Neural-network predictions for known or invented materials:

Crystal; Symmetry; Method; Magnitude of the conduction-band spin splitting [meV]
tetragonal RbK2CdBr5; I4/mcm, tetragonal; ML-r2SCAN + SOC; 0
trigonal InTiSe3; P-31m, trigonal; ML-r2SCAN + SOC; 0
tetragonal BTiNbO6; P42nm, tetragonal; ML-r2SCAN + SOC; 0
monoclinic B8H4Cl16O2; P21/c, monoclinic; ML-r2SCAN + SOC; 0